La8ScAl15O36 (space group No. 2) was studied in ML-r²SCAN, where its average electron effective mass equals 1.6 mₑ.
LaV3W3O18 (space group No. 20) was studied in ML-r²SCAN, where its average electron effective mass equals 2.3 mₑ.
Cs4Rb2Mg3Br9Cl3 (space group No. 71) was studied in ML-r2SCAN+rVV10, where its average electron effective mass equals 0.4 mₑ.
CoSb2S4 (space group No. 12) was studied in ML-r2SCAN+rVV10, where its average electron effective mass equals 4 mₑ.
Within ML-r²SCAN, ScF3 (space group No. 17) is found to have an average electron effective mass of 9 mₑ.
AmSbO4 (space group No. 15) was studied in ML-r²SCAN, where its average electron effective mass equals 6 mₑ.
Within ML-r²SCAN, TlMg2AlS4 (space group No. 25) is found to have an average electron effective mass of 0.5 mₑ.
Within ML-r2SCAN+U, Pr2CoZrO6 (space group No. 14) is found to have an average electron effective mass of 11 mₑ.
Within ML-r2SCAN+rVV10, Cs2RaLi5Bi3 (space group No. 166) is found to have an average electron effective mass of 0.17 mₑ.
Li2ZnO2 (space group No. 14) was studied in ML-r²SCAN, where its average electron effective mass equals 0.4 mₑ.
Within ML-r2SCAN+rVV10, La3GdS6 (space group No. 36) is found to have an average electron effective mass of 1.4 mₑ.
KNbBr2Cl2O (space group No. 2) was studied in ML-r2SCAN+rVV10, where its average electron effective mass equals 4 mₑ.